CaCuAl4 (Cmcm); ML-r2SCAN meta-GGA; resistivity times mean free path along worst axis: 27 ×10⁻¹⁶ Ω m²
NaLi2PO4 (Pnma); ML-r2SCAN shifted to the HSE06 gap with spin–orbit coupling; Abbe number: 80